Within ML-r²SCAN+rVV10 with HSE06 band edges, a lithium vacancy in triclinic BaLi$_{2}$SnSeS$_{3}$ (P1) (at the defect's most favorable μ limit) (remark: further charges may be stable) is found to have a formation energy with the Fermi level at midgap of 0.42 eV.
Nitrogen on the oxygen site in monoclinic NaCaSiO$_{3}$(OH) (P2$_{1}$) (at the defect's most favorable μ limit) was studied in ML-r²SCAN with HSE06 band edges (remark: further charges may be stable), where its formation energy with the Fermi level at midgap equals 3.31 eV.
Within ML-r²SCAN+rVV10 with HSE06 band edges, Te vacancy in Ag2HgGeTe3Se (Cm) (in the growth that favours it most) (remark: further charges may be stable) is found to have a formation energy with the Fermi level at midgap of 1.44 eV.
Within ML-r²SCAN+rVV10 with HSE06 band edges, nitrogen on the tellurium site in monoclinic Cd$_{2}$ZnTe$_{3}$ (Cc) (at the defect's most favorable μ limit) (remark: further charges may be stable) is found to have a formation energy with the Fermi level at midgap of 2.33 eV.
A titanium vacancy in tetragonal GeTiO$_{3}$ (P4mm) (at the defect's most favorable μ limit) was studied in ML-r²SCAN with HSE06 band edges (remark: further charges may be stable), where its formation energy with the Fermi level at midgap equals 1.42 eV.
Within ML-r²SCAN with HSE06 band edges, P on Si's site in Y2Si2O7 (P21/c) (in the growth that favours it most) (remark: further charges may be stable) is found to have a formation energy with the Fermi level at midgap of 0.03 eV.
Within an ML model of the study of a defect (r²SCAN+rVV10, against HSE06's band edges), a hydrogen interstitial in monoclinic Sn$_{3}$WO$_{6}$ (C2/c) (remark: further charges may be stable) is found to have a ΔH$_{f}$ of the defect at E$_{F}$ = E$_{VBM}$ + E$_{g}$/2 in its most favorable growth limit of 0.76 eV.
S vacancy in Zr2N2S (P-3m1) (in the growth that favours it most) was studied in ML-r²SCAN with HSE06 band edges (remark: further charges may be stable), where its formation energy with the Fermi level at midgap equals 0.69 eV.
Magnesium on the cadmium site in monoclinic Mg$_{2}$CdTe$_{3}$ (Cc) (at the defect's most favorable μ limit) was studied in ML-r²SCAN+rVV10 with HSE06 band edges (remark: further charges may be stable), where its formation energy with the Fermi level at midgap equals 0.00 eV.
Copper on the tin site in orthorhombic dicalcium stannide (at the defect's most favorable μ limit) was studied in ML-r²SCAN with HSE06 band edges (remark: further charges may be stable), where its formation energy with the Fermi level at midgap equals 0.82 eV.
Within ML-r²SCAN with HSE06 band edges, nitrogen on the oxygen site in orthorhombic In$_{2}$SnO$_{5}$ (Cmcm) (at the defect's most favorable μ limit) (remark: further charges may be stable) is found to have a formation energy with the Fermi level at midgap of 3.12 eV.
Within ML-r²SCAN+rVV10 with HSE06 band edges, lithium on the beryllium site in monoclinic LiBe$_{4}$P$_{3}$ (Cm) (at the defect's most favorable μ limit) (remark: further charges may be stable) is found to have a formation energy with the Fermi level at midgap of 0.04 eV.
Within an ML model of the study of a defect (r²SCAN, against HSE06's band edges), a boron interstitial in rhombohedral Li$_{2}$Ca$_{2}$MgSn$_{2}$Te$_{6}$ (R-3m) (remark: further charges may be stable) is found to have a ΔH$_{f}$ of the defect at E$_{F}$ = E$_{VBM}$ + E$_{g}$/2 in its most favorable growth limit of 3.59 eV.
Within ML-r²SCAN with HSE06 band edges, tin on the bismuth site in hexagonal BiTa$_{7}$O$_{19}$ (P-6c2) (at the defect's most favorable μ limit) (remark: further charges may be stable) is found to have a formation energy with the Fermi level at midgap of 0.67 eV.
Co on Al's site in AlN (P42/mnm) (in the growth that favours it most) was studied in ML-r²SCAN with HSE06 band edges (remark: further charges may be stable), where its formation energy with the Fermi level at midgap equals 2.25 eV.
Within ML-r²SCAN with HSE06 band edges, indium on the cadmium site in trigonal ordered Mg$_{0.125}$Cd$_{0.875}$O (P3m1) (at the defect's most favorable μ limit) (remark: further charges may be stable) is found to have a formation energy with the Fermi level at midgap of -1.50 eV.
Sb on Hf's site in Sr3HfO5 (Fm-3m) (in the growth that favours it most) was studied in ML-r²SCAN with HSE06 band edges (remark: further charges may be stable), where its formation energy with the Fermi level at midgap equals -0.06 eV.
Within ML-r²SCAN with HSE06 band edges, a copper vacancy in monoclinic Cu$_{2}$CdIn$_{2}$S$_{5}$ (Cm) (at the defect's most favorable μ limit) (remark: further charges may be stable) is found to have a formation energy with the Fermi level at midgap of 0.27 eV.
Within ML-r²SCAN with HSE06 band edges, interstitial Sn in Hf3SnO8 (P2) (in the growth that favours it most) (remark: further charges may be stable) is found to have a formation energy with the Fermi level at midgap of 3.17 eV.
Within ML-r²SCAN with HSE06 band edges, a niobium vacancy in monoclinic BaNbO$_{2}$(AsO$_{4}$) (P2$_{1}$/c) (at the defect's most favorable μ limit) (remark: further charges may be stable) is found to have a formation energy with the Fermi level at midgap of 4.82 eV.
Boron on the oxygen site in monoclinic Ba$_{2}$GeO$_{4}$ (barium orthogermanate) (P2$_{1}$/c) (at the defect's most favorable μ limit) was studied in ML-r²SCAN with HSE06 band edges (remark: further charges may be stable), where its formation energy with the Fermi level at midgap equals 3.47 eV.
Within ML-r²SCAN with HSE06 band edges, interstitial oxygen in orthorhombic BaSrWO$_{5}$ (Pnma) (at the defect's most favorable μ limit) (remark: further charges may be stable) is found to have a formation energy with the Fermi level at midgap of 2.15 eV.
A nitrogen interstitial in tetragonal ordered Ge$_{0.75}$Si$_{0.25}$ (P-4m2) was studied in an ML model of the study of a defect (r²SCAN, against HSE06's band edges) (remark: further charges may be stable), where its ΔH$_{f}$ of the defect at E$_{F}$ = E$_{VBM}$ + E$_{g}$/2 in its most favorable growth limit equals 3.63 eV.
Within ML-r²SCAN with HSE06 band edges, Hg vacancy in Tl4Cu2SiHg3Se2S6 (Cm) (in the growth that favours it most) (remark: further charges may be stable) is found to have a formation energy with the Fermi level at midgap of 0.64 eV.
Interstitial H in MgMoO4 (C2/m) was studied in an ML model of the study of a defect (r²SCAN, against HSE06's band edges) (remark: further charges may be stable), where its ΔH$_{f}$ of the defect at E$_{F}$ = E$_{VBM}$ + E$_{g}$/2 in its most favorable growth limit equals 0.38 eV.
Within ML-r²SCAN with HSE06 band edges, iron on the aluminum site in monoclinic YAl$_{7}$N$_{8}$ (Cm) (at the defect's most favorable μ limit) (remark: further charges may be stable) is found to have a formation energy with the Fermi level at midgap of 1.04 eV.
Within ML-r²SCAN+rVV10 with HSE06 band edges, antimony on the indium site in tetragonal ordered InSb$_{0.75}$As$_{0.25}$ (I-42m) (at the defect's most favorable μ limit) (remark: further charges may be stable) is found to have a formation energy with the Fermi level at midgap of 1.01 eV.
Sr on Ag's site in AgPS3 (C2/m) was studied in an ML model of the study of a defect (r²SCAN+rVV10, against HSE06's band edges) (remark: further charges may be stable), where its ΔH$_{f}$ of the defect at E$_{F}$ = E$_{VBM}$ + E$_{g}$/2 in its most favorable growth limit equals 1.43 eV.
Within ML-r²SCAN+rVV10 with HSE06 band edges, Cr on Be's site in BeIn2Te4 (I-4) (in the growth that favours it most) (remark: further charges may be stable) is found to have a formation energy with the Fermi level at midgap of 0.91 eV.
Within ML-r²SCAN+rVV10 with HSE06 band edges, palladium on the sulfur site in rhombohedral Bi$_{2}$Te$_{2}$S (R-3m) (at the defect's most favorable μ limit) (remark: further charges may be stable) is found to have a formation energy with the Fermi level at midgap of 1.11 eV.
Holmium on the zinc site in orthorhombic ZnBeTe$_{2}$ (Pmn2$_{1}$) (at the defect's most favorable μ limit) was studied in ML-r²SCAN+rVV10 with HSE06 band edges (remark: further charges may be stable), where its formation energy with the Fermi level at midgap equals 2.33 eV.
Within ML-r²SCAN+rVV10 with HSE06 band edges, a hydrogen interstitial in orthorhombic ordered ZnTe$_{0.8}$S$_{0.2}$ (Imm2) (at the defect's most favorable μ limit) (remark: further charges may be stable) is found to have a formation energy with the Fermi level at midgap of 1.89 eV.